Estimated by a model fitted to DFT

| Compound | Symmetry | Case | Functional | Remark | Result |
|---|---|---|---|---|---|
| polar orthorhombic HfO2 | - | first-neighbour pair formed by Sc substituting for Hf and Lu substituting for Hf | ML-predicted HSE06 | - | complex binding energy for total charge -2 -0.15 eV |
| wurtzite AlN | - | Ga on N's site next to Zr on Al's site | estimated HSE06 | shallow levels aren't counted | E_C − ε(+3/+2) 4.58 eV |
| 3C-SiC | - | Ti on Si moving with a neighbouring V_Si in charge state 0 | ML-HSE06 | - | migration enthalpy 5.75 eV |
| monoclinic ZrO2 | - | one F atom in place of a host O atom paired with a single Mn interstitial at nearest-neighbour distance | ML-predicted HSE06 | shallow levels aren't counted | +1/0 thermodynamic level (from VBM) 4.24 eV |
| bixbyite In2O3 | - | Si_In substitutional defect and the S-on-O substitution on neighbouring sites | ML-HSE06 | shallow levels aren't counted | location of ε(+3/+1) above the valence band edge 1.5 eV |
| β-Ga2O3 | - | Sn on Ga's site next to interstitial Ni | ML-estimated HSE06 | - | binding energy at E_F = mid-gap -0.92 eV |
| wurtzite BeO | - | Li occupying one Be site in the first coordination shell of the Sb-on-Be substitution | ML-predicted HSE06 | - | binding energy (attraction positive) for Li_Be(-1) + Sb_Be(-3) → Li_Be–Sb_Be(-4) -1.39 eV |
| wurtzite GaN | - | Te on the N site beside substitutional Li on the Ga sublattice | surrogate HSE06 | shallow levels aren't counted | position of the +1/0 level above the VBM 1.1 eV |
| zinc-blende AlAs | F-43m | Zn on Al's site next to a vacancy of As | ML-HSE06 | - | neutral-state association energy 2.36 eV |
| theta-Al2O3 | C2/m | Ag atom occupying an Al site paired with a F interstitial | ML-estimated HSE06 | - | energy gain upon Ag_Al(0) + F_i(+1) → Ag_Al–F_i(+1) 0.84 eV |
| bulk hexagonal BN | - | Al at a B site next to a F_N substitution | ML-HSE06 | shallow levels aren't counted | transition level above valence band (-1/-2) 5.38 eV |
| hafnon, HfSiO4 | - | La on the Hf site next to a vacancy on the Hf site | surrogate HSE06 | shallow levels aren't counted | CBM-referenced depth of ε(0/-1) 5.93 eV |